{"formula": "Cu3Au(111) on ScB2(10−11) (aluminium diboride structure)", "xc": "ML-r2SCAN+rVV10", "remark": "this method failed a lab check", "work of separation [J/m²]": 2.89}
{"formula": "GaAs/Si1−xGex (x = 0.96875) heterojunction (substrate: AlAs0.45P0.55(110))", "xc": "ML-HSE06 with spin–orbit coupling", "remark": "this method failed a lab check", "hole barrier from the first layer into the second [eV]": -0.60}
{"formula": "CuGaTeS", "sg": "Cc", "case": "Si on S's site", "xc": "ML-DD-RSH-CAM", "remark": "further charges may be stable", "transition level above valence band (0/-1) [eV]": 0.77}
{"formula": "a-HfO2 with an AlAu overlayer, with 2 O/nm² at the interface", "xc": "ML-r²SCAN", "remark": "a learned potential made the glass; this method failed a lab check", "effective work function [eV]": 3.79}
{"formula": "β-Ga2O3/β-Al1.25In0.5Ga0.25O3 heterojunction (substrate: β-Al0.75In0.5Ga0.75O3(010))", "xc": "an ML model of a dielectric-dependent hybrid with spin–orbit coupling", "remark": "this method failed a lab check", "electron barrier from the first layer into the second [eV]": 0.46}
{"formula": "ordered Sn0.5Ge0.5Se0.5S0.5", "sg": "Pmn2_1", "xc": "ML-r2SCAN+rVV10", "remark": "without LO-TO splitting", "highest zone-center phonon frequency [cm-1]": 284}
{"formula": "MgCdGeS4", "sg": "I-4", "xc": "ML-r2SCAN+rVV10", "bulk modulus [GPa]": 39.8}
{"formula": "SiO2(001) [I-42d]/rhombohedral CaCN2(01-12) junction", "xc": "ML-r2SCAN+rVV10", "remark": "this method failed a lab check", "work of separation [J/m²]": 1.70}
{"formula": "amorphous Si0.35Y0.34Sr0.31Ox", "xc": "ML-HSE06", "remark": "a learned potential made the glass", "estimated gap with tail states [eV]": 5.23}
{"formula": "cubic ZnS(100)/scheelite CaWO4(001) heterostructure", "xc": "ML-r2SCAN+rVV10 with HSE06 band edges", "valence offset (film less substrate) [eV]": 3.09}
{"formula": "PtSnSe", "sg": "Pca2_1", "case": "As at the Se position", "xc": "ML-DD-RSH-CAM", "remark": "further charges may be stable", "transition level above valence band (+1/0) [eV]": 0.04}
{"formula": "UMn4S3O20", "sg": "P21/c", "xc": "ML-r2SCAN+U and HSE06", "static dielectric constant": 10.0}